Rough figures, taken from calculations and perturbed at random

Crystal & Symmetry & Case & Functional & Remark & Result \\
\hline
monoclinic HfO2 & - & nearest-neighbour pair of In occupying one Hf site and the Cu interstitial & approximate HSE06 & - & fixed-charge binding energy for In_Hf(-1) + Cu_i(+1) → In_Hf–Cu_i(0) 0.38 eV \\
zinc-blende BAs & - & Si on the As site beside C at an As site & approximate HSE06 & - & E_B (neutral) -0.44 eV \\
bulk 2H-MoS2 & - & Ti_Mo-V_Mo complex & approximate HSE06 & - & complex binding energy for total charge -2 0.65 eV \\
HfZrO4 & Pc & 1NN complex of Y on the Zr sublattice with W substituting for Hf, an ordered alloy & approximate HSE06 & some electrons of W_Hf–Y_Zr(-4) may be the host's own & ε(-3/-4) above the valence band maximum 5.23 eV \\
monoclinic ZrO2 & - & Cl_O-O_i pair & approximate HSE06 & - & transition level above valence band (+1/-1) 1.93 eV \\
c-Si & - & As_Si-Ni_i pair & approximate HSE06 & As_Si–Ni_i(0) is lower with its parts further apart & binding energy with the Fermi level at the conduction band's bottom -0.06 eV \\
wurtzite AlN & - & hafnium substituting for aluminum next to zinc at an aluminum site & approximate HSE06 & - & binding energy of the complex formed via Hf_Al(+1) + Zn_Al(-1) → Hf_Al–Zn_Al(0) 0.95 eV \\
tetragonal SrTiO3 & I4/mcm & La on Sr's site next to a vacancy of Ti & approximate HSE06 & sensitive to the host's soft mode; the perfect host can distort, which the reference lacks; the host may rearrange around La_Sr–v_Ti(+1); La_Sr–v_Ti can rearrange into a lower defect & thermodynamic charge transition level (+1/-3) from the valence band 1.77 eV \\